Estimates, from a fitted model

For each compound: ML-estimated dielectric constant ε_∞; ML-estimated average atomic volume [Å³]; ML-estimated fundamental gap [electron-volts]; ML-estimated formation enthalpy per atom [eV/atom]; ML-estimated thermal conductivity k [W/(m K)]
La2CdO4: 4.34 16.20 3.93 -3.0 2.38
RbCO (space group Pmmn): 2.54 19.26 3.90 -1.1 1.74
CrBS3: 7.6 16.84 1.40 -0.74 5.8
Bi0.36Y0.64VO4: 4.65 13.48 2.73 -2.7 2.46
CdH6C4N8: 2.89 11.02 4.24 0.04 1.98
Eu2As3Br9Cl4: 4.00 31.6 2.66 -1.2 0.60
SrSb: 8.9 36.1 0.45 -1.1 1.82
Ge3Al4: 23.3 20.2 0.79 -0.08 4.70